Surrogate-model predictions

{"compound": "α-quartz SiO2", "system": "Mg_Si-Zn_Si pair", "method": "ML-predicted HSE06", "remark": "shallow levels aren't counted", "transition level below conduction band (-2/-3) [eV]": 3.27}
{"compound": "diamond cubic Si", "system": "defect pair of the cobalt interstitial and the vanadium interstitial", "method": "ML-predicted HSE06", "remark": "shallow levels aren't counted", "transition level below conduction band (+2/+1) [eV]": 0.69}
{"compound": "InGaZnO4", "space_group": "P2/m", "system": "extra Cr atom between lattice sites in the first coordination shell of substitutional N on the O site, an ordered alloy", "method": "surrogate HSE06", "remark": "shallow levels aren't counted", "+3/+2 transition level relative to the CBM (downward) [eV]": 1.96}